Surrogate-model predictions

With ML-predicted HSE06, we obtain for a P-for-Si substitution adjacent to a Te-for-Si substitution in 4H-SiC (P6₃mc) (remark: shallow levels aren't counted) a (0/1-) level relative to the valence band maximum of 3.12 eV.